Surrogate-model predictions

Calculations on Mg on Sn's site next to interstitial Li in rutile SnO2 (P42/mnm) with ML-estimated HSE06 (remark: shallow levels aren't counted) yield a (−/0) defect level below the bottom of the conduction band of 2.1 eV.
Calculations on a Re_Ga-Sn_Ga pair in GaN with ML-predicted HSE06 yield a pair binding energy (> 0 is attractive) for neutral pair from neutral constituents of 0.65 eV.
With surrogate HSE06, we obtain for a Si_La-Sr_Al pair in rhombohedral LaAlO3 a pair binding energy (> 0 is attractive) for (Si_La–Sr_Al)′′ from Si_La′ + Sr_Al′ of 0.54 eV.
With ML-estimated HSE06, we obtain for a C_Hf-Na_i pair in polar orthorhombic HfO2 (Pca2_1) (remark: shallow levels aren't counted) a (−/+) defect level above the top of the valence band of 4.11 eV.